Every entry in this file is a machine-learned estimate of what the listed functional would return, not a calculated or measured result. Some random noise has been added.

If surrogate HSE06 hybrid DFT is used for the complex formed when a single Pt interstitial joins a monovacancy with three Sn substituted in its first shell in Ge, the resulting trapping energy (energy released when the neutral cluster binds one more neutral interstitial) is 3.03 eV.
Going by surrogate HSE06 hybrid DFT, the interstitial trapping energy (energy before capture minus energy after, neutral charge states throughout) for a complex of one vacancy and one Zn on adjoining lattice sites in α-Ge after capturing the Ag_i defect should be about 3.5 eV.
The surrogate HSE06 hybrid DFT functional places the interstitial detachment energy (cost of moving the added interstitial far from the cluster, all species neutral) for the defect in diamond-cubic germanium (#227) made by adding an interstitial Ru atom to the Te2V cluster at 2.5 eV.
[surrogate HSE06 hybrid DFT] The binding energy (positive if they attract) (between neutral defects) for a pair made of vanadium in an interstitial position and Cr in an interstitial position in zinc-blende Si0.5Ge0.5 (F-43m, an ordered alloy) is 1.4 eV.
For a system consisting of Na on Si's site next to interstitial B in zinc-blende SiGe (F-43m, an ordered alloy), the surrogate HSE06 hybrid DFT binding energy (positive if they attract) (between neutral defects) is about 4.3 eV.
For a vacancy decorated with three Se on adjacent substitutional sites in α-Ge, we find the surrogate HSE06 hybrid DFT total neutral-cluster binding energy to be about 6.83 eV.
The total binding energy (neutral cluster relative to all its separate neutral parts, positive if bound) that surrogate HSE06 hybrid DFT assigns to the AlIn3V complex in diamond-cubic Ge (Fd-3m) is about 3.68 eV.
If surrogate HSE06 hybrid DFT is used for the C-Y pair (C$_{Ge}$–Y$_{Ge}$) in germanium (Ge), the resulting complex binding energy for neutral defects (isolated defects minus complex) is 1.5 eV.
The surrogate HSE06 hybrid DFT result for the incremental binding energy (separate cluster and interstitial minus the combined complex, all neutral) of the BV complex in Si-I after capturing the Zr interstitial is 4.23 eV.
The predicted pairing energy (neutral pair from neutral constituents, positive if bound) for In_Ge–Mn_Ge in germanium, using surrogate HSE06 hybrid DFT, is -0.12 eV.
Within the surrogate HSE06 hybrid DFT approximation, the binding energy E_b (neutral defects, positive = bound) for Ru on Ge's site next to Se on Ge's site in diamond-cubic Ge (Fd-3m) takes the value 1.7 eV.
Within surrogate HSE06 hybrid DFT, the incremental binding energy (separate cluster and interstitial minus the combined complex, all neutral) for the defect in diamond-cubic Ge made by adding a single Ag interstitial to a single C3V defect comes to 3.8 eV.
What does surrogate HSE06 hybrid DFT give for the interstitial trapping energy of a dopant-vacancy complex of composition In2V in α-Ge after capturing the B interstitial (remark: all defects neutral)? 4.5 eV.
Note on an extra Hf atom between lattice sites trapped by a vacancy with one Zn on neighbouring lattice sites in diamond cubic Si: trapping energy (energy released when the neutral cluster binds one more neutral interstitial) with surrogate HSE06 hybrid DFT is 3.3 eV.
